Estimates, from a fitted model

Columns: ML-estimated c lattice parameter [Å]; ML-estimated Debye temperature [K]; ML-estimated volume per atom [Å³]; ML-estimated total thermal conductivity [W/(m K)]; ML-estimated energy of formation [eV/atom]
Ba1 Cu1 Ga1 (P$\bar{6}$2m, #189): 7.3 184 26.4 9.5 -0.31
As1 Ba1 Zn1 (P6$_3$/mmc, #194): 10.2 249 27.5 1.83 -0.87
Mn1 Ru1 (P4/mmm, #123): 3.88 432 13.32 41.1 -0.08
B4 Fe3 La1 Se12 (R32, #155): 10.9 240 20.6 1.71 -0.59
Ag1 Cl1 O5 Sb4 (P4/mmm, #123): 9.0 227 18.03 1.15 -1.20
Pt3 Si1 Y1 (P4mm, #99): 5.9 258 17.06 11.7 -1.07
LaO$_{0.37}$F$_{0.63}$BiS$_2$ (P4/nmm, #129): 14.7 229 22.6 1.32 -2.00
Cu1 F1 Te1 Ti1 (P4/nmm, #129): 10.5 225 16.74 1.76 -1.48
Cs2 Ni2 Pt1 (P$\bar{3}$m1, #164): 9.9 114 33.4 6.6 -0.04
Li1 O2 Tl1 (R$\bar{3}$m, #166): 15.2 288 11.99 3.49 -1.30
Nd1 Y1 (R$\bar{3}$m, #166): 18.1 186 33.2 11.2 -0.06
Eu3Cu8In4 (P63mc): 7.5 216 19.46 29.3 -0.27
Fe0.95Ni0.05Si2.33 (P4/mmm): 8.6 693 12.60 11.7 -0.30
V$_2$Si$_{0.91}$S$_{0.1}$N$_{0.9}$ (P6$_3$/mmc, #194): 13.7 627 11.24 21.2 -0.89
Re$_{0.63}$Os$_{0.37}$ (P6$_3$/mmc, #194): 6.5 437 14.33 49.8 -0.12
Ag1 Eu1 F4 (P$\bar{6}$, #174): 6.1 260 13.99 1.66 -3.10